ML estimates (not simulated directly).

ML-r2SCAN+D3 predicts that amorphous As17Ge9Te36Se38 (remark: a learned potential made the glass) has an estimated gap without tail states of 1.28 eV.

ML-r2SCAN+rVV10 gives the (102) face of NaCu2Ga3 [#129] a surface energy of 0.90 J/m².

ML-r2SCAN+rVV10 predicts that the B-ended aluminium diboride-type HfB2(0001)–Mo(110) interface (remark: this method failed a lab check) has a work of separation of 6.12 J/m².

ML-r2SCAN+rVV10 predicts that the Mo-ended rhombohedral MoB2-type MoB2(0001)–Tl(0001) interface (remark: this method failed a lab check) has a work of separation of 2.32 J/m².

ML-r2SCAN+rVV10 gives the wolframite-type InTaO4(010)–TiAl(101) interface (remark: this method failed a lab check) a work of separation of 2.40 J/m².

ML-r2SCAN+rVV10 gives a cubic SrCl2(110)/cubic La2Hf2O7(110) junction (remark: this method failed a lab check) a work of separation of 0.69 J/m².

an ML model of a dielectric-dependent hybrid + spin-orbit coupling predicts that the junction between BiGaO3 and CaZrO3 on SrTiO3(001) (remark: this method failed a lab check) has an electron barrier from the first layer into the second of 1.77 eV.

ML-r2SCAN predicts that Cs5Se3 [#87] has an electronic permittivity by r2SCAN of 3.85.

ML-r2SCAN predicts that the (212) face of KCaFe4P4 [#123] has a work function of 3.65 eV.

ML-r2SCAN predicts that Sr2Co2GaC [#71] has a shear modulus of 32.1 GPa.

ML-r2SCAN+rVV10 with HSE06 band edges predicts that the delafossite PtCoO2(0001)/rhombohedral CdCN2(01-12) interface (remark: this method failed a lab check) has an electron barrier of 1.88 eV.

ML-r2SCAN+rVV10 predicts that the spinel-type MgAl2O4(001)–Cu(001) interface (remark: this method failed a lab check) has a work of separation of 0.80 J/m².